These calculated values have been blurred a little, so none is exact.

In approximate HSE06 hybrid DFT, the pair binding energy for neutral pair from neutral constituents (energy released on pairing) associated with a substitutional oxygen atom paired with a substitutional nitrogen atom in diamond (C) is about 4.24 eV.
For tin replacing indium paired with carbon replacing phosphorus in cubic InP (F-43m), the pair binding energy for neutral pair from neutral constituents (energy released on pairing) expected from approximate HSE06 hybrid DFT is about 1.57 eV.
The pair binding energy for neutral pair from neutral constituents (energy released on pairing) for nitrogen replacing oxygen paired with hafnium replacing gallium in β-Ga2O3, according to approximate HSE06 hybrid DFT, is about 2.29 eV.
At the approximate HSE06 hybrid DFT level, the pair binding energy for neutral pair from neutral constituents (energy released on pairing) for a substitutional tin atom paired with a substitutional nitrogen atom in diamond cubic Si (Fd-3m) is about 0.51 eV.
